Estimated by a model fitted to DFT

compound & theory & remark & work of separation [J/m²] \\
\hline
P42/mnm ZnF2(101) on Pnma NdRhO3(011) & ML-r2SCAN+rVV10 & - & 1.62 \\
TaB$_{2}$ (10-11) grown on Sr$_{2}$NI (10-14) & ML-r2SCAN+rVV10 & this method failed a lab check: work of separation & 0.86 \\
TiAl (101) grown on Mg$_{2}$GeO$_{4}$ (111) & ML-r2SCAN+rVV10 & this method failed a lab check: work of separation & 3.2 \\
PdHg (101) grown on SrAl$_{4}$O$_{7}$ (110) & ML-r2SCAN+rVV10 & this method failed a lab check: work of separation & 0.94 \\
Ti (0001) grown on Mg$_{2}$V$_{2}$O$_{7}$ (010) & ML-r2SCAN+rVV10 & this method failed a lab check: work of separation & 3.73 \\
Pm-3m TmMg(100) on P213 RuSi(100) & ML-r2SCAN+rVV10 & this method failed a lab check: work of separation & 3.66 \\
BaZrN$_{2}$ (001) grown on PbSe (110) & ML-r2SCAN+rVV10 & - & 0.69 \\
P-4m2 CdZnTe2(001) [zincblende (100)] on Pm-3m CsBr(110) & ML-r2SCAN+rVV10 & - & 0.36 \\